Machine-learning estimates.

- a-Pr₀.₇Nb₀.₃O₁.₈/gallium nitride gate stack: ML-r2SCAN with hybrid band edges (remark: a learned potential made the glass; this method failed a lab check; 4f levels left out) conduction-band offset ΔEc (Pr₀.₇Nb₀.₃O₁.₈ relative to GaN) 1.47 eV
- amorphous Sn0.6Tb0.4O1.8 on monolayer MoS2: ML-r2SCAN with hybrid band edges (remark: a learned potential made the glass; this method failed a lab check; 4f levels left out) conduction-band offset ΔEc (Sn₀.₆Tb₀.₄O₁.₈ relative to MoS₂) 0.37 eV
- a-Ba₀.₆Ta₀.₄O₁.₆/4H-SiC gate stack: ML-r2SCAN with hybrid band edges (remark: a learned potential made the glass; this method failed a lab check) conduction-band offset ΔEc (Ba₀.₆Ta₀.₄O₁.₆ relative to 4H-SiC) 0.21 eV
- a-Ga₀.₇Sr₀.₃O₁.₃₅/gallium nitride gate stack: ML-r2SCAN with hybrid band edges (remark: a learned potential made the glass; this method failed a lab check) conduction-band offset ΔEc (Ga₀.₇Sr₀.₃O₁.₃₅ relative to GaN) 0.88 eV